# Estimates from a network trained on simulations for known or invented materials

We ran ML-r2SCAN+rVV10 on I4/mcm Cr5B3(001) on F-43m BeS(100) (remark: this method failed a lab check) and found that its work of separation is 2.67 J/m².
We ran ML-HSE06 on a learned potential's paths on O migration by the vacancy mechanism in Ra4Ti3GeO12 in R3m (charge: -2, path: the easiest) and found that its migration barrier is 0.66 eV.
When Hg3CoAl8O16 in P-4m2 is calculated with ML-r2SCAN+U and HSE06, the static dielectric constant is 11.5.
When the (001) surface of CuTi2Al3 in Cmmm is calculated with ML-r2SCAN, the work function is 4.34 eV.